Machine-learning estimates, not calculations

When a RuAs2(010)/V2O5(001) junction is calculated with ML-r2SCAN+rVV10, the ideal work of separation is 0.8 J/m².
We ran ML-r2SCAN+rVV10 on a BaO(100)/MgH2(110) junction and found that its ideal work of separation is 0.64 J/m².
When a bcc W(100)/PdCoO2(01-15) junction is calculated with ML-r2SCAN+rVV10, the ideal work of separation is 4.53 J/m².
We ran ML-r2SCAN+rVV10 on a Cs2ZrCl6(100)/P2O5(100) junction and found that its ideal work of separation is 0.17 J/m².